crystal  space group  functional  result
Ho2ReGe6  Amm2, orthorhombic  ML-DFT-r2SCAN  small-sphere absorption in water over the 700–1350 nm range 4.24 μm²/μm³
C19H18FYO  P21, monoclinic  ML-r²SCAN+rVV10  mass per unit volume 1.54 g cm⁻³